Machine-learning estimates, not calculations

- zinc (0001) with a ditungsten carbide (101) overlayer: ML-r²SCAN+rVV10 work of separation 3.09 J/m²
- Cu2HgSiSe4 (010) with a rhodium monotelluride (10-11) overlayer: ML-r²SCAN+rVV10 (remark: this method failed a lab check: work of separation) work of separation 0.81 J/m²
- cuprous chromite (1-102) with a Ti5Si4 (101) overlayer: ML-r²SCAN+rVV10 (remark: this method failed a lab check: work of separation) work of separation 2.15 J/m²
- iron palladium (001) with a Ti2InN (0001) overlayer: ML-r²SCAN+rVV10 work of separation 4.64 J/m²
- nickel disilicide (110) with a Nb5Te4 (100) overlayer: ML-r²SCAN+rVV10 work of separation 0.68 J/m²
- Pm-3m MgAu(100) on Pbam Bi2Al4O9(100): ML-r²SCAN+rVV10 (remark: this method failed a lab check: work of separation) work of separation 0.4 J/m²
- sodium oxide (111) with a Co2MnGe (111) overlayer: ML-r²SCAN+rVV10 (remark: this method failed a lab check: work of separation) work of separation 1.9 J/m²
- yttrium disilicate (110) with a CaMg2Bi2 (10-11) overlayer: ML-r²SCAN+rVV10 work of separation 0.86 J/m²
- tin (100)/Mg-terminated aluminium diboride-type magnesium diboride (0001) interface: ML-r²SCAN+rVV10 (remark: this method has passed no lab check, and failed one on pairs that react) work of separation 1.61 J/m²
- NdHg (111) with a PrHg (111) overlayer: ML-r²SCAN+rVV10 work of separation 2.39 J/m²
- LaCuO3 (10-14) with an YIr2 (110) overlayer: ML-r²SCAN+rVV10 work of separation 3.98 J/m²
- vanadium nitride (100) with a PrMg (110) overlayer: ML-r²SCAN+rVV10 work of separation 2.1 J/m²
- I4/mmm Pt2Si(100) on Pm-3m NiAl(110): ML-r²SCAN+rVV10 work of separation 3.48 J/m²
- CoAl(110) on HfC(001) (rock salt structure): ML-r²SCAN+rVV10 (remark: this method has passed no lab check, and failed one on pairs that react) work of separation 2.67 J/m²
- calcium hydride (001) with an osmium (10-10) overlayer: ML-r²SCAN+rVV10 (remark: this method failed a lab check: work of separation) work of separation 1.91 J/m²
- SrCaSi (100) with a zinc (0001) overlayer: ML-r²SCAN+rVV10 (remark: this method failed a lab check: work of separation) work of separation 1.3 J/m²
- MgCu2 (100) with an iron platinum (001) overlayer: ML-r²SCAN+rVV10 work of separation 3.56 J/m²
- RbTmO2 (0001) with a platinum silicide (101) overlayer: ML-r²SCAN+rVV10 (remark: this method failed a lab check: work of separation) work of separation 0.45 J/m²
- ErMg (111) with a rhenium (10-11) overlayer: ML-r²SCAN+rVV10 work of separation 3.57 J/m²
- yttrium platinum antimonide (100) with a hexagonal carbon (0001) overlayer: ML-r²SCAN+rVV10 (remark: this method failed a lab check: work of separation) work of separation 0.29 J/m²
- LaMg (110) with an erbium arsenide (100) overlayer: ML-r²SCAN+rVV10 work of separation 1.51 J/m²
- I4/mmm TiGa3(001) on Aem2 Bi2TeO5(100): ML-r²SCAN+rVV10 (remark: this method failed a lab check: work of separation) work of separation 1.19 J/m²
- fcc cobalt (100) with a molybdenum disilicide (001) overlayer: ML-r²SCAN+rVV10 work of separation 4.07 J/m²
- Fm-3m LaSb(100) on Pnma HfSi(210): ML-r²SCAN+rVV10 work of separation 1.41 J/m²